Ra₂MgTeO₆ (space group Fm3̄m, #225) | ML-r2SCAN+U | electron density of states mass 0.31 m_e
Cs₆Mo₄S₇Cl₂O₇ (space group P3, #143) | ML-DFT-r2SCAN | electron density of states mass 7.8 m_e
K₂SnIrF₈ (space group P1̄, #2) | ML-DFT-r2SCAN | electron density of states mass 14.0 m_e
PbInBrF₂ (space group P2₁/m, #11) | ML-r2SCAN+rVV10 | electron density of states mass 0.88 m_e
AgCu₂AmF₈ (space group Pbcn, #60) | ML-DFT-r2SCAN | electron density of states mass 10.6 m_e
SrIn₄Si₅O₁₇ (space group P2₁/m, #11) | ML-DFT-r2SCAN | electron density of states mass 0.43 m_e
Si₈H₁₈N₂NiS₂ (space group Pc, #7) | ML-r2SCAN+rVV10 | electron density of states mass 5.6 m_e
RbSbO₂ (space group P2₁/c, #14) | ML-r2SCAN+rVV10 | electron density of states mass 2.04 m_e
LiYSn₂Ge₂O₈ (space group Fmmm, #69) | ML-r2SCAN+U | electron density of states mass 0.88 m_e
Ba₁₁Mn₅AsP₄₂Ru (space group Cmc2₁, #36) | ML-r2SCAN+rVV10 | electron density of states mass 3.1 m_e
MnSeO₄ (manganese selenate) (space group Pnma, #62) | ML-r2SCAN+U | electron density of states mass 0.48 m_e
Cs2LiAmI6 (space group Fm-3m) | ML-r2SCAN+rVV10 | electron density of states mass 3.4 m_e